Nb3Y2Ge4 (Pnma, No. 62), Y/Nb site exchange, charge: 0 by ML-r²SCAN → formation energy of a pair of neighbouring anti-site defects 2.12 eV
PuRb2O3 (C2/m, No. 12) by ML-HSE → estimated energy band gap 2.79 eV